{"compound": "Cu3ZnGe", "space_group": "Pmmn", "method": "ML-r²SCAN", "ε_2 at 633 nm": 18.0}
{"compound": "Y4BiTe4", "space_group": "P-3m1", "method": "ML-r²SCAN", "ε_2 at 633 nm": 4.3}
{"compound": "LaMgRh2Al2", "space_group": "I212121", "method": "ML-r²SCAN", "ε_2 at 633 nm": 15.9}
{"compound": "trigonal Pd6Ag4Ga3Ca4Sr6", "space_group": "P-3m1, #164", "method": "ML-r²SCAN", "ε_2 at 633 nm": 10.0}
{"compound": "hexagonal Ru3Nb", "space_group": "P63/mmc, #194", "method": "ML-r²SCAN", "ε_2 at 633 nm": 37.2}
{"compound": "hexagonal Al5Ca5Ge", "space_group": "P-6m2, #187", "method": "ML-r²SCAN", "ε_2 at 633 nm": 22.4}
{"compound": "tetragonal Cu4Hf3S4", "space_group": "P4/n, #85", "method": "ML-r²SCAN", "ε_2 at 633 nm": 14.4}
{"compound": "tetragonal ordered Mg0.5Zn0.5Pt3", "space_group": "P4/mmm, #123", "method": "ML-r²SCAN", "ε_2 at 633 nm": 24.8}